Machine-learning estimates, not calculations

At the ML-predicted r²SCAN+rVV10 level, a FeS₂(100) (Pa3̄)/Rb₂PtC₂(101̄0) (P3̄m1) stack shows a work per unit area to separate the interface into two free surfaces of 0.46 J m⁻². According to ML-predicted r²SCAN+rVV10, a Cu₂SnTe₃(101) (Imm2)/RbN₃(100) (I4/mcm) stack (remark: this method failed a lab check: work of separation) has a work per unit area to separate the interface into two free surfaces of 0.33 J m⁻². According to ML-predicted r²SCAN+rVV10, Fm-3m LaTe(100) on R-3c Ga2O3(01-12) (remark: this method failed a lab check: work of separation) has a work per unit area to separate the interface into two free surfaces of 1.49 J m⁻². According to ML-predicted r²SCAN+rVV10, a ScNiSb(110) (F4̄3m)/CuAlO₂(011̄2) (R3̄m) stack has a work per unit area to separate the interface into two free surfaces of 1.55 J m⁻². At the ML-predicted r²SCAN+rVV10 level, a Pd(110) (Fm3̄m)/In₂Si₂O₇(010) (C2/m) stack (remark: this method failed a lab check: work of separation) shows a work per unit area to separate the interface into two free surfaces of 1.74 J m⁻². At the ML-predicted r²SCAN+rVV10 level, a Sr₃V₂O₈(0001) (R3̄m)/La₄Ti₃O₁₂(0001) (R3̄) stack shows a work per unit area to separate the interface into two free surfaces of 1.63 J m⁻². At the ML-predicted r²SCAN+rVV10 level, Im-3m Nb(110) on Immm V3B4(112) shows a work per unit area to separate the interface into two free surfaces of 5.2 J m⁻². According to ML-predicted r²SCAN+rVV10, a CoSn₂(110) (I4/mcm)/TlInTe₂(110) (I4/mcm) stack (remark: this method failed a lab check: work of separation) has a work per unit area to separate the interface into two free surfaces of 0.8 J m⁻².